According to ML-HSE06, Zr on Nd's site in KNdS2 (R-3m) (remark: further charges may be stable; 4f levels left out) has an ε(1+/0) − E_v of 2.65 eV.
At the ML-HSE06 level, a scandium-for-barium substitution in BaMg5Bi4 (P-3m1, No. 164) (remark: further charges may be stable) shows an ε(1+/0) − E_v of 0.52 eV.
At the ML-r2SCAN with HSE06 band edges level, a potassium interstitial in KB5C (P4mm, No. 99) (remark: further charges may be stable) shows an ε(1+/0) − E_v of 1.97 eV.
At the ML-HSE06 level, an aluminum-on-indium antisite in Zn2InAl3O8 (R-3m, No. 166) (remark: further charges may be stable) shows an ε(1+/0) − E_v of 0.42 eV.
According to ML-DD-RSH-CAM, an interstitial hydrogen atom in copper tantalum telluride (Cu3TaTe4) (P-43m, No. 215) (remark: further charges may be stable) has an ε(1+/0) − E_v of 0.55 eV.
At the ML-r2SCAN with HSE06 band edges level, Al vacancy in Ti2Pt2AlGa (Pm) (remark: further charges may be stable) shows an ε(1+/0) − E_v of 0.44 eV.
According to ML-HSE06, Ti on S's site in BaS3 (P-421m) (remark: further charges may be stable) has an ε(1+/0) − E_v of 1.13 eV.
According to ML-HSE06, interstitial Ca in BaCa(CO3)2 (R-3c) (remark: further charges may be stable) has an ε(1+/0) − E_v of 4.33 eV.
At the ML-r2SCAN with HSE06 band edges level, a missing sodium atom in anhydrous sodium sulfate (Na2SO4) (F-43m, No. 216) (remark: further charges may be stable) shows an ε(1+/0) − E_v of 0.60 eV.
At the ML-r2SCAN with HSE06 band edges level, a niobium-on-lanthanum antisite in LaNb3O9 (Cmcm, No. 63) (remark: further charges may be stable) shows an ε(1+/0) − E_v of 3.31 eV.
According to ML-r2SCAN with HSE06 band edges, a phosphorus-for-arsenic substitution in rhodium diarsenide (RhAs2) (P2_1/c, No. 14) (remark: further charges may be stable) has an ε(1+/0) − E_v of 0.07 eV.
According to ML-r2SCAN with HSE06 band edges, a missing oxygen atom in Lu3ScO6 (Cmc2_1, No. 36) (remark: further charges may be stable) has an ε(1+/0) − E_v of 4.12 eV.
According to ML-HSE06, a tellurium-for-selenium substitution in calcium selenide (CaSe) (Fm-3m, No. 225) (remark: further charges may be stable) has an ε(1+/0) − E_v of 0.01 eV.
At the ML-HSE06 level, Sc on Mg's site in Mg3N2 (Ia-3) (remark: further charges may be stable) shows an ε(1+/0) − E_v of 2.71 eV.
According to ML-r2SCAN with HSE06 band edges, Al on Mg's site in SrMg2N2 (P-3m1) (remark: further charges may be stable) has an ε(1+/0) − E_v of 2.93 eV.
At the ML-HSE06 level, La on Sr's site in Sr2Ge (P-31m) (remark: further charges may be stable) shows an ε(1+/0) − E_v of 0.54 eV.
At the ML-HSE06 level, a fluorine-for-oxygen substitution in lanthanum tetraphosphate (La2P4O13) (C2/c, No. 15) (remark: further charges may be stable) shows an ε(1+/0) − E_v of 4.57 eV.
At the ML-HSE06 level, a selenium-on-rubidium antisite in RbSmSe2 (R-3m, No. 166) (remark: further charges may be stable; 4f levels left out) shows an ε(1+/0) − E_v of 0.96 eV.
At the ML-HSE06 level, a missing arsenic atom in KGe3As3 (Pnma, No. 62) (remark: further charges may be stable) shows an ε(1+/0) − E_v of 0.42 eV.
At the ML-r2SCAN with HSE06 band edges level, Ta vacancy in Ta2Ni3Se8 (Pbam) (remark: further charges may be stable) shows an ε(1+/0) − E_v of 0.43 eV.
According to ML-HSE06, a fluorine-for-sulfur substitution in Ag2In2Se3S (C2, No. 5) (remark: further charges may be stable) has an ε(1+/0) − E_v of 1.14 eV.
According to ML-PBE0, a fluorine-for-oxygen substitution in germanium oxide (GeO2) (P3_121, No. 152) (remark: further charges may be stable) has an ε(1+/0) − E_v of 4.83 eV.
According to ML-DD-RSH-CAM, an aluminum-for-carbon substitution in Sc2CF2 (P-3m1, No. 164) (remark: further charges may be stable) has an ε(1+/0) − E_v of 1.65 eV.
At the ML-DD-RSH-CAM level, Ti on Ta's site in BaTaF7 (Pa-3) (remark: further charges may be stable) shows an ε(1+/0) − E_v of 2.94 eV.
At the ML-HSE06 level, a lanthanum-for-calcium substitution in CaMgV3O2N5 (P2_1/c, No. 14) (remark: further charges may be stable) shows an ε(1+/0) − E_v of 2.06 eV.
At the ML-HSE06 level, a sulfur-for-nitrogen substitution in strontium nitride fluoride (Sr2NF) (Fd-3m, No. 227) (remark: further charges may be stable) shows an ε(1+/0) − E_v of 2.37 eV.
According to ML-r2SCAN with HSE06 band edges, S vacancy in SiNi3Sn3Sb2S9 (P212121) (remark: further charges may be stable) has an ε(1+/0) − E_v of 0.60 eV.
At the ML-r2SCAN with HSE06 band edges level, N on Ti's site in Ti3N4 (P63/m) (remark: further charges may be stable) shows an ε(1+/0) − E_v of 1.01 eV.
According to ML-HSE06, an interstitial hydrogen atom in V2O3(SeO4)2 (C2/c, No. 15) (remark: further charges may be stable) has an ε(1+/0) − E_v of 2.18 eV.
At the ML-r2SCAN with HSE06 band edges level, a tin-for-bismuth substitution in rooseveltite (bismuth(III) arsenate) (remark: further charges may be stable) shows an ε(1+/0) − E_v of 2.30 eV.
According to ML-HSE06, a barium-on-tellurium antisite in Ba3CaTe4 (Cmmm, No. 65) (remark: further charges may be stable) has an ε(1+/0) − E_v of 2.04 eV.
At the ML-r2SCAN+rVV10 with HSE06 band edges level, a fluorine-for-selenium substitution in MgIn2Se2S2 (R-3m, No. 166) (remark: further charges may be stable) shows an ε(1+/0) − E_v of 1.51 eV.